ML-r²SCAN+rVV10 gives cubic calcium sulfide (100) grown on rhombohedral aluminum fluoride (10$\bar{1}$4) (remark: this method failed a lab check) a separation work of 0.7 J m-2. ML-HSE06 + SOC gives AlAs0.125Sb0.875/In0.125Ga0.875As on GaP(001) (remark: this method failed a lab check) a valence band discontinuity ΔE$_v$ (positive if higher in AlAs$_{0.125}$Sb$_{0.875}$) of 0.6 eV. ML-r2SCAN meta-GGA gives the (100) surface of orthorhombic Mg$_2$SiS$_2$Br$_4$ [Ibam] an ionization energy of 6.8 eV. ML-r²SCAN+rVV10 predicts that amorphous Te82Ti18 oxide (remark: a learned potential made the glass) has a material density of 5.3 g/cc. ML-r²SCAN on a learned potential's paths gives Zr migration by the vacancy mechanism in ZrTe [P63/mmc] (path: the easiest) a diffusion barrier of 2.2 eV. ML-r2SCAN meta-GGA gives orthorhombic Mn$_2$B [Fddd] (remark: without LO-TO splitting) a highest optical phonon frequency at Γ of 635 1/cm. ML-r2SCAN meta-GGA gives LaSnPO6 [P312] a static relative permittivity of 15. ML-HSE06 hybrid DFT predicts that Li4ScNb3O12 [R3] has a predicted electronic band gap of 2.8 eV. ML-r2SCAN meta-GGA predicts that triclinic Y$_2$Hf$_9$In$_5$N$_{19}$ [P$\bar{1}$] has a conduction-band effective mass of 0.6 m_0. ML-r2SCAN meta-GGA gives Sr in Ni at 700 K a free energy of grain boundary segregation of -2.2 eV. ML-r²SCAN+rVV10 gives trigonal Y$_3$Zn$_9$Ga$_2$Bi$_3$Te$_{14}$ [P3] a predicted electronic band gap of 0.2 eV. ML-r²SCAN with hybrid band edges gives amorphous Si0.7Zn0.3O1.7 on GaSb (remark: a learned potential made the glass; this method failed a lab check) a conduction-edge offset (Si$_{0.7}$Zn$_{0.3}$O$_{1.7}$ relative to GaSb) of 2.5 eV. ML-r2SCAN meta-GGA predicts that a neutral carbon vacancy defect in monoclinic ZnLa$_5$C$_6$ [C2/m] (C-rich growth conditions) has an energy of formation of 0.9 eV. ML-r²SCAN with HSE06 band edges predicts that yttrium at the tungsten position in cubic WN$_2$ [Fd$\bar{3}$m] (remark: further charges may be stable) has a transition level ε(0/-) measured from the VBM of 0.5 eV. ML-r²SCAN+rVV10 predicts that V(110) on YF3(111) (β-YF3 structure) (remark: this method failed a lab check) has an ideal work of separation (W$_{sep}$) of 1.1 J m-2. ML-r²SCAN+rVV10 gives rock-salt nickel oxide (100) grown on cubic carbon (110) (remark: this method failed a lab check) a separation work of 1.7 J m-2. ML-r2SCAN meta-GGA predicts that orthorhombic C$_{12}$H$_8$P$_8$ [Cmmm] has a high-frequency dielectric constant ε$_∞$ of 4.4. ML-r²SCAN and r²SCAN+rVV10 predicts that trigonal MgCdS$_2$ [P3m1] has a high-frequency dielectric constant ε$_∞$ of 4.6. ML-r²SCAN+rVV10 with HSE06 band edges predicts that molybdenum disulfide monolayer supported on chromium (110) (remark: this method failed a lab check) has an electron barrier height of 0.8 eV. ML-r2SCAN meta-GGA gives the (14$\bar{5}$0) surface of rhombohedral Ga$_7$MgRh$_6$ [R$\bar{3}$] a surface energy γ of 1.3 J m-2. ML-r2SCAN meta-GGA gives BaAlPO$_x$ glass (Ba:Al:P = 59:29:12) (remark: a learned potential made the glass) a static dielectric constant of 13. ML-r²SCAN+rVV10 predicts that rock-salt potassium fluoride (100) grown on titanium disilicide (010) (Cmcm) (remark: this method failed a lab check) has a separation work of 0.8 J m-2. an ML model of a learned potential gives amorphous Ga20Ge11Te69 a mass density ρ$_m$ of 5.3 g/cc. ML-r²SCAN+rVV10 with HSE06 band edges gives tetragonal magnesium fluoride (110) covered by cubic V$_3$Sn (110) (remark: this method failed a lab check) an electron barrier height of 2.1 eV. ML-r2SCAN meta-GGA gives tetragonal BaSn$_2$As$_2$ [P4$_2$mc] (temperature: 300) an isotope-pure κ$_{ph}$ at T = 300 K, averaged over directions (BTE, r2SCAN) of 1.1 W/(m·K). ML-HSE06 hybrid DFT predicts that a native nitrogen interstitial in hexagonal Sr$_2$TaN$_3$ [P6$_3$/m] (remark: further charges may be stable) has a transition level ε(+/0) measured from the VBM of 0.9 eV. ML-r²SCAN+rVV10 gives monoclinic Cs$_2$Ba$_3$Cu$_2$Se$_2$S$_{10}$ [C2/m] a modulus of rigidity (G) of 14 GPa. ML-r2SCAN meta-GGA gives KPtCu [P4/nmm] an average linear thermal expansion coefficient at 300 K of 21 ×10⁻⁶ K⁻¹. ML-r²SCAN+rVV10 with HSE06 band edges gives Pm-3m Cu3Au(100) on I-42d AgInSe2(101) (remark: this method failed a lab check) an electron barrier height of -0.1 eV. ML-r2SCAN meta-GGA predicts that the (0001) surface of trigonal Re$_4$OsC [P$\bar{3}$m1] has a surface energy γ of 3.0 J m-2. ML-r²SCAN and r²SCAN+rVV10 gives Na2Mg2AsP [P4mm] a high-frequency dielectric constant ε$_∞$ of 6.5. ML-r²SCAN+rVV10 predicts that lanthanum (111)/B-type pentoxide-type tantalum pentoxide (110) (remark: this method failed a lab check) has an ideal work of separation (W$_{sep}$) of 2.2 J m-2.